Estimates for ideal, clean interfaces

When the YH2(111)/YbHg(110) interface is calculated with ML-r2SCAN+rVV10, the work of separation is 1.5 J/m^2.